formula  symmetry  functional  result
Si₃Sn₉H₁₄C₁₄O₁₈  P2₁  ML-r2SCAN+rVV10  mh* 2.45 m₀
S7H9AuCl2O  C2/m  ML-r2SCAN+rVV10  mh* 3.5 m₀
Ta4Co5As5  I-4  ML-r2SCAN  mh* 4.7 m₀
C14H11BrF3Ag  P-1  ML-r2SCAN+rVV10  mh* 7.3 m₀
Al₇In₁₁P₁₈  P2₁2₁2  ML-r2SCAN  mh* 0.73 m₀
LiIrPbH₆  F4̄3m  ML-r2SCAN  mh* 1.31 m₀
Sn₆TaOF₁₅  Cc  ML-r2SCAN  mh* 6.6 m₀
NiGaON  Pca2₁  ML-HSE06 with spin-orbit coupling where it matters, averaged at 300 K, over all directions  ⟨mh*⟩ (HSE06) 1.92 m₀
ordered InTe₀.₅S₂.₅  I4̄  ML-r2SCAN+rVV10  mh* 1.99 m₀
LiAg₂PO₄  I4̄2m  ML-r2SCAN  mh* 1.71 m₀
Ba2V2OS2F2  I4/mmm  ML-r2SCAN  mh* 4.9 m₀
Rb₂Mg[Tb₆O₇(OH)₆]₂·2H₂O  P1̄  ML-r2SCAN+rVV10  mh* 6.6 m₀